# Approximate values from a learned model for possibly hypothetical materials

Calculations on Sc10AlCd3GaN5 (#1) with ML-r²SCAN yield an estimated bandgap energy of 0.00 eV.
Calculations on Cs2RbPuBr6 (#14) with ML-r2SCAN+U+rVV10 yield an estimated bandgap energy of 2.08 eV.
Calculations on Sr15Ti2Ge12Rh6 (#46) with ML-r²SCAN yield an estimated bandgap energy of 0.00 eV.
Calculations on Nb4CN3 (Pm-3m) with ML-r²SCAN yield an estimated bandgap energy of 0.00 eV.